formula, space group, method, result
Al₄MgO₇, C2/c, ML-HSE, ε_inf 2.59
Rb2MgBe2O4, C2/m, ML-r²SCAN, electronic dielectric permittivity εel (r2SCAN meta-GGA) 2.83
C₁₀H₈N₂O₄, P2₁, ML-HSE, ε_inf 2.97
TiSi₂S₆, Amm2, ML-HSEsol, ε_inf 5.28
Sr5P3O12F, P-4, ML-r²SCAN, ε_inf 2.71
BTlGe₂As₄, Pc, ML-r²SCAN, electronic dielectric permittivity εel (r2SCAN meta-GGA) 14.7
PdP₃O₈, P1, ML-HSE, ε_inf 2.77
InRhO₃ perovskite, -, ML-HSE, ε_inf 6.68
Fe₅RbS₈, C2/m, ML-HSE, ε_inf 9.3
ZnMgSe₂, R3m, ML-r2SCAN and r2SCAN+rVV10, ε_inf 5.25
ScMg₄LaSb₂N₈, Pmn2₁, ML-r²SCAN, ε_inf 5.39
CrVSI₃Br, P3, ML-r2SCAN+rVV10 and HSE06, ε_inf 5.92
AlRbSe₂, Fddd, ML-r2SCAN and r2SCAN+rVV10, ε_inf 3.84
La₃GaN₄, Pmn2₁, ML-r²SCAN, electronic dielectric permittivity εel (r2SCAN meta-GGA) 7.19
AgAsSe3, P21, ML-HSE, ε_inf 8.1
Sn₂Mn₃Ca₆S₁₁, Pnma, ML-r2SCAN and r2SCAN+rVV10, ε_inf 6.43
AlPSe₂S₂, C2, ML-r²SCAN, electronic dielectric permittivity εel (r2SCAN meta-GGA) 5.15
In₂Te₂S, Cc, ML-r²SCAN, electronic dielectric permittivity εel (r2SCAN meta-GGA) 7.66
NbCuO₃, R-3c, ML-HSE, ε_inf 8.6
Al₂SiN₃, Pnnm, ML-r²SCAN, ε_inf 4.55
K2PdP2, Cmcm, ML-HSE, ε_inf 6.23
MgGeSb2, I-42d, ML-r2SCAN and r2SCAN+rVV10, ε_inf 13.0
In₃Cs₉SiP₇, C2/c, ML-HSE, ε_inf 5.80
RhAuSe₂, R-3m, ML-HSE, ε_inf 11.2